Output of a DFT surrogate (not first-principles results)

| Crystal | Method | Remark | Result |
|---|---|---|---|
| amorphous Al2Hf2O7 on Si3Ge | ML-r2SCAN with hybrid band edges | a learned potential made the glass; this method failed a lab check | conduction-edge offset (Al2Hf2O7 minus Si3Ge) 1.93 eV |
| amorphous Zr0.9Si0.1O2 on GaN | ML-r2SCAN with hybrid band edges | a learned potential made the glass; this method failed a lab check | conduction-edge offset (Zr0.9Si0.1O2 minus GaN) 1.54 eV |
| a-Si0.9Sc0.1O1.95/single-layer MoS2 | ML-r2SCAN with hybrid band edges | a learned potential made the glass; this method failed a lab check | conduction-edge offset (Si0.9Sc0.1O1.95 minus MoS2) 3.13 eV |
| a-Al0.9Tm0.1O1.5/Si | ML-r2SCAN with hybrid band edges | a learned potential made the glass; this method failed a lab check; 4f levels left out | conduction-edge offset (Al0.9Tm0.1O1.5 minus Si) 1.59 eV |